Estimated by a model fitted to DFT

α-GaN, Sb–Be complex (Sb_Ga–Be_i) by estimated HSE06 (remark: shallow levels aren't counted) → transition level below conduction band (+4/+2) 0.8 eV